Machine-learning estimates for materials that may not exist (not first-principles results)

ML-DFT (r2SCAN) run on Y₂Au₃CMg₄ (space group P4̄m2) finished: colour CIELAB (L*) = 80.2
ML-DFT (r2SCAN) run on W₇Ti₁₅Hf₄Y₇N₁₂ (space group R32) finished: colour CIELAB (L*) = 76.6
ML-DFT (r2SCAN) run on Rh₈YP₂ (space group C2/m) finished: colour CIELAB (L*) = 83.5
ML-DFT (r2SCAN) run on Ir₂Tm (space group Fd3̄m) finished: colour CIELAB (L*) = 85.3
ML-DFT (r2SCAN) run on Sc₅Hf₅Te₃P₄F₃ (space group R3m) finished: colour CIELAB (L*) = 70.0
ML-DFT (r2SCAN) run on FeV₁₆Al₂La₃ (space group Fmmm) finished: colour CIELAB (L*) = 80.6
ML-DFT (r2SCAN) run on Rh₃NiCa₂ (space group R3̄m) finished: colour CIELAB (L*) = 85.3
ML-DFT (r2SCAN) run on FeCo3Ga4 (space group Im-3m) finished: colour CIELAB (L*) = 75.9